Estimated by a model fitted to DFT

* 4H-SiC (P63mc), nearest-neighbor pair of an extra, interstitial Be atom and substitutional P on the Si sublattice: estimated HSE06 binding energy (positive if they attract) (between neutral defects) 0.29 eV